Estimated by a model fitted to DFT

alpha-quartz SiO2 [P3221], P on Si's site next to Sb on Si's site by estimated HSE06 -> Eb for P_Si[-] + Sb_Si[-] → (P_Si–Sb_Si)[2-] (positive if bound) 0.7 eV
sapphire (aluminum oxide), complex formed by a Be substitutional on Al and an Al vacancy by estimated HSE06 -> Eb for n-type limit, EF = Ec (positive if bound) -1.15 eV
hexagonal germania, complex formed by a F substitutional on O and a Se substitutional on O by ML-estimated HSE06 -> Eb for F_O[+] + Se_O[+] → (F_O–Se_O)[2+] (positive if bound) -0.21 eV
w-aluminum nitride, complex formed by a Mg substitutional on Al and a Na interstitial defect by ML-predicted HSE06 -> Eb for Mg_Al[-] + Naᵢ[+] → (Mg_Al–Naᵢ)[0] (positive if bound) 0.78 eV